Estimates, from a fitted model

# ML-estimated α_L [10⁻⁶/K]; ML-estimated polycrystalline shear modulus [GPa]; ML-estimated formation energy [eV/atom]; ML-estimated Debye temperature [kelvin]; ML-estimated bulk modulus B [GPa]
Zn3Al2Ti3O12: 8 81 -2.90 613 169
Hg3N2: 19 19.0 0.44 140 59
Bi(ScO2)3: 10 70 -3.18 478 146
Yb2AuI6Cl3: 25 6.6 -1.27 105 14.5
Cr1.87Ga0.13O3: 7.2 114 -2.35 692 230
Mg0.79Ni0.21O: 12 120 -2.69 838 163
Au(NiB)2 (space group #65): 10 75 -0.15 362 205
Mn3Fe (space group #63): 16 75 -0.04 427 116
Fe0.4Mn0.6 (space group #225): 14 77 -0.04 438 122
IrCCl2O: 20 9.1 -0.67 158 15.9
Zn3Co5Sn3: 14 68 -0.11 370 142
Ba2CaN2: 14 19.3 -0.74 217 46.9
Yb0.6Lu0.4: 20 13.1 -0.05 128 22.6
Cu6Bi5: 18 17.8 0.06 162 53
La0.85Nd0.15H1.9: 14 37.6 -0.71 339 64
Ca3Eu2Si3O12: 7.4 61 -3.43 501 127
Nb2SbSe: 9 67 -0.60 311 134
Ba0.1Ge0.9: 15 31.8 -0.18 286 57
LiLaO2 (space group #166): 15 47.6 -3.11 389 97
Cu4YB3O10: 7.6 47.0 -2.06 490 104
BiB0.7Ga0.3TeO6: 9 42.6 -1.61 352 97
CrB6: 7.4 219 -0.22 1151 220
CrFeCoPd: 14 73 -0.04 384 158
Ba(OH)I: 22 9.9 -2.05 150 23.9
CuGe2As3: 8 37.1 -0.06 311 74
CrCS3F (space group #190): 18 15.2 -0.77 270 21.7
Ti10Sn6Te: 12 56 -0.54 316 110
Ti2AlC0.16N0.84: 9 118 -1.14 724 168
Mo0.2V0.8: 8 48.1 -0.06 366 182
MnZnCrNi: 15 57 -0.12 367 127
Cr0.42V0.58: 9 66 -0.04 459 188
La6P: 9 18.3 -0.50 166 33.6